These calculated values have been blurred a little, so none is exact

Q: What does approximate DFT-r2SCAN give for iron diffusing interstitially in bixbyite In<sub>2</sub>O<sub>3</sub> (Ia-3, no. 206) (q = +2, unpaired electrons: 4)?
A: The energy barrier for three-dimensional migration is 0.01 eV.

Task: estimate the approximate DFT-HSE06 result for Mg on Si's site next to P on Si's site in alpha-quartz SiO2 (P3221).
Answer: (0/−) CTL above the VBM 1.96 eV

Q: What does approximate DFT-HSE06 give for the hydrogen–vacancy complex (H<sub>i</sub>–Va<sub>Ca</sub>) in fluorite CaF<sub>2</sub> (remark: the host may rearrange around v_Ca–H_i(+1))?
A: The (+/0) CTL above the VBM is 1.35 eV.

Q: What does approximate DFT-HSE06 give for the silicon–calcium complex (Si<sub>Hf</sub>–Ca<sub>Hf</sub>) in monoclinic HfO<sub>2</sub> (remark: the host may rearrange around Ca_Hf–Si_Hf(0))?
A: The (0/2−) CTL above the VBM is 1.08 eV.

Task: estimate the approximate DFT-r2SCAN result for silicon diffusing interstitially in zinc-blende AlAs (F-43m, no. 216) (q = +2) (remark: At the highest saddle the closed shell isn't the lowest electronic state).
Answer: energy barrier for three-dimensional migration 2 eV

Q: What does approximate DFT-HSE06 give for the sulfur–nitrogen complex (S<sub>C</sub>–N<sub>C</sub>) in diamond (C)?
A: The E<sub>bind</sub> for (N<sub>C</sub>-S<sub>C</sub>)<sup>•</sup> formed from N<sub>C</sub><sup>×</sup> + S<sub>C</sub><sup>•</sup> (isolated defects minus complex) is 3.43 eV.

Q: What does approximate DFT-HSE06 give for the hafnium–iron complex (Hf<sub>Ga</sub>–Fe<sub>Ga</sub>) in beta-Ga<sub>2</sub>O<sub>3</sub> (C2/m, no. 12)?
A: The (+/0) CTL above the VBM is 3.27 eV.

Q: What does approximate DFT-r2SCAN give for zinc diffusing interstitially in monoclinic ZrO<sub>2</sub> (P2<sub>1</sub>/c, no. 14) (q = +2)?
A: The migration barrier in the (1 0 0) plane is 2.11 eV.

Task: estimate the approximate DFT-r2SCAN result for iron diffusing interstitially in α-quartz GeO<sub>2</sub> (P3<sub>1</sub>21, no. 152) (q = +3, unpaired electrons: 5).
Answer: migration barrier along [0 0 1] 0.61 eV

Task: estimate the approximate DFT-r2SCAN result for vacancy-mediated vanadium diffusion on the tantalum sublattice in bcc Ta (Im-3m, no. 229).
Answer: energy barrier for three-dimensional migration 1.07 eV

Task: estimate the approximate DFT-HSE06 result for the fluorine–vacancy complex (F<sub>i</sub>–Va<sub>Ge</sub>) in zinc-blende Si<sub>0.5</sub>Ge<sub>0.5</sub> (F-43m, no. 216) (ordered alloy phase) (remark: v_Ge–F_i(0) can rearrange into a lower defect; v_Ge–F_i can rearrange into a lower defect; v_Ge(0) can rearrange into a lower defect; F_i can rearrange into a lower defect).
Answer: E<sub>bind</sub> for neutral pair from neutral constituents (isolated defects minus complex) 2.84 eV

Task: estimate the approximate DFT-HSE06 result for the oxygen–iron complex (O<sub>N</sub>–Fe<sub>Ga</sub>) in wurtzite GaN.
Answer: E<sub>bind</sub> for (Fe<sub>Ga</sub>-O<sub>N</sub>)<sup>×</sup> formed from Fe<sub>Ga</sub>′ + O<sub>N</sub><sup>•</sup> (isolated defects minus complex) 1.03 eV

Q: What does approximate DFT-HSE06 give for the phosphorus–boron complex (P<sub>Si</sub>–B<sub>C</sub>) in zinc-blende SiC?
A: The E<sub>bind</sub> for (B<sub>C</sub>-P<sub>Si</sub>)<sup>•</sup> formed from B<sub>C</sub><sup>×</sup> + P<sub>Si</sub><sup>•</sup> (isolated defects minus complex) is 0.59 eV.

Task: estimate the approximate DFT-HSE06 result for the vacancy–magnesium complex (Va<sub>B</sub>–Mg<sub>B</sub>) in c-BN (remark: Mg_B–v_B(+1) can rearrange into a lower defect; the host may rearrange around Mg_B–v_B(+1); Mg_B–v_B can rearrange into a lower defect).
Answer: E<sub>bind</sub> for (Mg<sub>B</sub>-Va<sub>B</sub>)<sup>•</sup> formed from Mg<sub>B</sub><sup>×</sup> + Va<sub>B</sub><sup>•</sup> (isolated defects minus complex) 0.93 eV

Task: estimate the approximate DFT-HSE06 result for the hafnium–hafnium complex (Hf<sub>Al</sub>–Hf<sub>Al</sub>) in θ-Al<sub>2</sub>O<sub>3</sub> (C2/m, no. 12) (remark: the host may rearrange around Hf_Al–Hf_Al(-1); the host may rearrange around Hf_Al–Hf_Al(-2)).
Answer: (−/2−) CTL below the CBM 0.42 eV

Q: What does approximate DFT-HSE06 give for the hydrogen–nitrogen complex (H<sub>i</sub>–N<sub>O</sub>) in sinoite (Si<sub>2</sub>N<sub>2</sub>O)?
A: The E<sub>bind</sub> for (N<sub>O</sub>-H<sub>i</sub>)<sup>×</sup> formed from N<sub>O</sub>′ + H<sub>i</sub><sup>•</sup> (isolated defects minus complex) is 3.39 eV.

Task: estimate the approximate DFT-HSE06 result for the lithium–boron complex (Li<sub>Mg</sub>–B<sub>Mg</sub>) in rock-salt MgO.
Answer: E<sub>bind</sub> for (B<sub>Mg</sub>-Li<sub>Mg</sub>)′ formed from B<sub>Mg</sub><sup>×</sup> + Li<sub>Mg</sub>′ (isolated defects minus complex) -0.02 eV

Q: What does approximate DFT-HSE06 give for the vacancy–germanium complex (Va<sub>O</sub>–Ge<sub>La</sub>) in hexagonal La<sub>2</sub>O<sub>3</sub> (P-3m1, no. 164)?
A: The E<sub>bind</sub> for (Ge<sub>La</sub>-Va<sub>O</sub>)<sup>•</sup> formed from Ge<sub>La</sub>′ + Va<sub>O</sub><sup>••</sup> (isolated defects minus complex) is 1.39 eV.

Task: estimate the approximate DFT-r2SCAN result for nitrogen diffusing interstitially in zinc-blende GaP (F-43m, no. 216) (q = 0, unpaired electrons: 1).
Answer: energy barrier for three-dimensional migration 1.6 eV

Task: estimate the approximate DFT-r2SCAN result for zinc diffusing interstitially in wurtzite AlN (P6<sub>3</sub>mc, no. 186) (q = +2).
Answer: migration barrier in the (0 0 1) plane 0.72 eV

Task: estimate the approximate DFT-r2SCAN result for H migration by the interstitial mechanism in Mo (Im-3m) (bcc).
Answer: energy barrier for three-dimensional migration 0.47 eV

Task: estimate the approximate DFT-HSE06 result for the silicon–boron complex (Si<sub>i</sub>–B<sub>Si</sub>) in Si-I.
Answer: E<sub>bind</sub> for n-type limit, E<sub>F</sub> = E<sub>c</sub> (isolated defects minus complex) 0.54 eV

Q: What does approximate DFT-HSE06 give for the tin–beryllium complex (Sn<sub>In</sub>–Be<sub>Ga</sub>) in CuAu-I ordered In<sub>0.5</sub>Ga<sub>0.5</sub>As (P-4m2, no. 115) (ordered alloy phase) (remark: Be_Ga–Sn_In(0) can rearrange into a lower defect)?
A: The E<sub>bind</sub> for (Be<sub>Ga</sub>-Sn<sub>In</sub>)<sup>×</sup> formed from Be<sub>Ga</sub>′ + Sn<sub>In</sub><sup>•</sup> (isolated defects minus complex) is -0.2 eV.

Q: What does approximate DFT-HSE06 give for La on Hf's site next to interstitial H in HfZrO4 (Pc) (an ordered alloy)?
A: The (+/0) CTL above the VBM is 0.73 eV.

Q: What does approximate DFT-r2SCAN give for sulfur diffusing interstitially in zircon-type HfSiO<sub>4</sub> (I4<sub>1</sub>/amd, no. 141) (q = +2)?
A: The migration barrier along [0 0 1] is 1.66 eV.